compound & theory & shortest interfacial contact distance [Å] \\
\hline
Sr4P2O(101) (I4/mmm) deposited on ZnTe(111)A (F-43m), lattice match 3 & ML-r²SCAN+rVV10 & 2.22 \\
TiRe(111) (Pm-3m) deposited on ZrO2(111) (Fm-3m) & ML-r²SCAN+rVV10 & 1.96 \\
BaSrTi2O6(110) (I4mm) [perovskite (100)] deposited on Ag2SO4(001) (Fddd) & ML-r²SCAN+rVV10 & 2.12 \\
YP(100) (Fm-3m) deposited on InAs(110) (F-43m), lattice match 3 & ML-r²SCAN+rVV10 & 2.65 \\
Mg3Sb2(0001) (P-3m1) deposited on SrSi6N8(100) (Imm2) & ML-r²SCAN+rVV10 & 1.99 \\
Fm-3m ZrB12(110) on Fd-3m Si(110), fit 2 & ML-r²SCAN+rVV10 & 2.00 \\
KLaO2(10-14) (R-3m) deposited on NdTe(100) (Fm-3m) & ML-r²SCAN+rVV10 & 2.32 \\
P63/mmc AuSn(0001) on Cmcm HfGe2(021) & ML-r²SCAN+rVV10 & 2.48 \\
P21/c Bi2O3(010) on F-43m SiC(110) & ML-r²SCAN+rVV10 & 1.60 \\
CuGaS2(110) (I-42d) deposited on AlSb(110) (F-43m) & ML-r²SCAN+rVV10 & 2.33 \\
NdZn(110) (Pm-3m) deposited on YSi2(11-20) (P6/mmm) & ML-r²SCAN+rVV10 & 2.53 \\
CrO2(100) (P4_2/mnm) deposited on InAs(110) (F-43m) & ML-r²SCAN+rVV10 & 1.99 \\
P6/mmm LaZn5(0001) on F-43m InP(111)B & ML-r²SCAN+rVV10 & 2.42 \\
GdScO3(001) (Pnma) deposited on BaSrTi2O6(100) (I4mm) [perovskite (110)] & ML-r²SCAN+rVV10 & 2.00 \\
NbB(010) (Cmcm) deposited on ScAuSn(100) (F-43m) & ML-r²SCAN+rVV10 & 2.60 \\
R-3m MoB2(01-12) on P4/nmm LaOBr(001) & ML-r²SCAN+rVV10 & 2.85 \\
Na2Te(111) (Fm-3m) deposited on SiO2(100) (P4_12_12) & ML-r²SCAN+rVV10 & 2.14 \\
KAuO2(001) (Pmmm) deposited on BeTe(100) (F-43m) & ML-r²SCAN+rVV10 & 3.30 \\
Pd2Ge(10-10) (P-62m) deposited on Ga2O3(0001) (R-3c) & ML-r²SCAN+rVV10 & 2.08 \\
Ti9Se2(010) (Pbam) deposited on HoTl(110) (Pm-3m) & ML-r²SCAN+rVV10 & 2.81 \\
Ni3P(110) (I-4) deposited on Ga3PO7(11-20) (R3m) & ML-r²SCAN+rVV10 & 1.84 \\
BeO(10-10) (P6_3mc) deposited on MoO2(10-1) (P2_1/c) & ML-r²SCAN+rVV10 & 1.63 \\
P-3m1 Sc2C(01-11) on Pm-3m KTaO3(100) & ML-r²SCAN+rVV10 & 2.05 \\
Al(100) (Fm-3m) deposited on TaVO5(100) (Pnma) & ML-r²SCAN+rVV10 & 1.78 \\
Pd(110) (Fm-3m) deposited on TaN(100) (Fm-3m) & ML-r²SCAN+rVV10 & 2.29 \\
Co2Si(001) (Pnma) deposited on Gd2O3(110) (Ia-3) & ML-r²SCAN+rVV10 & 1.71 \\
Fm-3m LaSb(100) on P-4m2 AlInAs2(001) [zincblende (100)] & ML-r²SCAN+rVV10 & 2.93 \\
CdSe(110) (F-43m) deposited on Ti(0001) (P6_3/mmc), lattice match 3 & ML-r²SCAN+rVV10 & 2.53 \\
Tb2O2Te(101) (I4/mmm) deposited on MgS(100) (Fm-3m) & ML-r²SCAN+rVV10 & 2.03 \\
PtF4(010) (Fdd2) deposited on NaCl(100) (Fm-3m) & ML-r²SCAN+rVV10 & 2.22 \\
Fm-3m TaN(100) on P6/mmm HfB2(10-11) & ML-r²SCAN+rVV10 & 2.16 \\
Pa-3 PtP2(100) on R-3m MgB9N(0001) & ML-r²SCAN+rVV10 & 1.99 \\